| crystal | symmetry | method | efficiency of an ideal solar cell 0.5 μm thick by direct absorption [%] |
|---|---|---|---|
| Ba6LaCr(BO3)6 | R-3 | ML-r2SCAN+U shifted to the HSE06 gap | 0.0 |
| C7H11ClCuN2Ge | P-1 | ML-r2SCAN+rVV10 shifted to the HSE06 gap | 0.5 |